Estimated by a model fitted to DFT

Within estimated r²SCAN+rVV10, hexagonal Sr(10-11)/hexagonal NiSb(10-10) is found to have a work of interfacial separation of 2.1 J/m^2.
Within estimated r²SCAN+rVV10, α-MoGe2(101)/tetragonal Nb5Ge3(211) is found to have a work of interfacial separation of 3.3 J/m^2.
Within estimated r²SCAN+rVV10, P63/mmc Mg(10-10) on P6/mmm ZrB2(10-11) is found to have a work of interfacial separation of 2.1 J/m^2.
L12 VRh3(111)/cubic Si(110) was studied in estimated r²SCAN+rVV10 (remark: this method failed a lab check: work of separation), where its work of interfacial separation equals 4.1 J/m^2.
Within estimated r²SCAN+rVV10, Pm-3m YZn(100) on Pm-3m LaPb3(110) is found to have a work of interfacial separation of 2.2 J/m^2.
Within estimated r²SCAN+rVV10, tetragonal PrOBr(001)/rhombohedral RbDyO2(0001) is found to have a work of interfacial separation of 0.2 J/m^2.
Within estimated r²SCAN+rVV10, tetragonal FePt(001)/pyrite-type PtAs2(100) (remark: this method failed a lab check: work of separation) is found to have a work of interfacial separation of 3.1 J/m^2.
Within estimated r²SCAN+rVV10, P63/mmc V2GaC(0001) on Pm-3n V3Si(100) is found to have a work of interfacial separation of 4.9 J/m^2.